A fitted model's guesses.

With ML-r2SCAN meta-GGA, we obtain for Ru(0001) surface [P6_3/mmc] a surface energy of 2.75 J/m².
With an ML model of a dielectric-dependent hybrid+SOC, we obtain for β-Al1.5In0.5O3/β-Al0.5In0.5GaO3, pseudomorphic on β-Al0.75Ga1.25O3(001) (remark: this method failed a lab check) an electron barrier from the first layer into the second of -0.86 eV.